Surrogate-model predictions

At the ML-predicted HSE06 level, Ba on Hf's site next to interstitial Ni in monoclinic HfO2 in P21/c (remark: shallow levels aren't counted) shows a (+/0) donor level above the valence band of 1.53 eV.